# Output of a DFT surrogate (not calculations)

Calculations on BaMgAs<sub>2</sub> (space group P-62m) with ML-r2SCAN+rVV10 yield a mean phonon frequency of 147 cm-1.
With ML-DFT-r2SCAN, we obtain for HfNb<sub>2</sub>O<sub>7</sub> (space group Pnna) a mean phonon frequency of 375 cm-1.
Calculations on Sr3Sc3SbGe2O14 (space group P321) with ML-DFT-r2SCAN yield a mean phonon frequency of 357 cm-1.
With ML-DFT-r2SCAN, we obtain for Ru<sub>2</sub>SiGe (space group Fm-3m) a mean phonon frequency of 210 cm-1.
With ML-DFT-r2SCAN, we obtain for Te<sub>3</sub>P (space group P4<sub>2</sub>/nbc) a mean phonon frequency of 111 cm-1.
With ML-DFT-r2SCAN, we obtain for BaAl<sub>4</sub>As<sub>4</sub>Se (space group Cmm2) a mean phonon frequency of 205 cm-1.
Calculations on LiZn2(CN2)I3 (space group Fd-3m) with ML-DFT-r2SCAN yield a mean phonon frequency of 307 cm-1.
Calculations on Al<sub>2</sub>SiS (space group I-42d) with ML-DFT-r2SCAN yield a mean phonon frequency of 278 cm-1.
With ML-r2SCAN+rVV10, we obtain for Ca<sub>2</sub>Pb<sub>2</sub>Mg<sub>2</sub>WTeO<sub>12</sub> (space group P1) a mean phonon frequency of 339 cm-1.
With ML-r2SCAN+U, we obtain for YFeRhO6 (space group P312) a mean phonon frequency of 357 cm-1.
Calculations on AgZr2S3 (space group P-3m1) with ML-DFT-r2SCAN yield a mean phonon frequency of 189 cm-1.
Calculations on Sr4P2O (space group Cmce) with ML-r2SCAN+rVV10 yield a mean phonon frequency of 165 cm-1.
Calculations on Ba<sub>4</sub>PdO<sub>6</sub> (space group R-3c) with ML-DFT-r2SCAN yield a mean phonon frequency of 242 cm-1.
Calculations on AgHg<sub>2</sub>AlS<sub>4</sub> (space group I-42m) with ML-r2SCAN+rVV10 yield a mean phonon frequency of 188 cm-1.
With ML-DFT-r2SCAN, we obtain for LaCoSn<sub>3</sub> (space group I4mm) a mean phonon frequency of 124 cm-1.
Calculations on Cd<sub>3</sub>Al<sub>2</sub>Ti<sub>3</sub>O<sub>12</sub> (space group Ia-3d) with ML-DFT-r2SCAN yield a mean phonon frequency of 380 cm-1.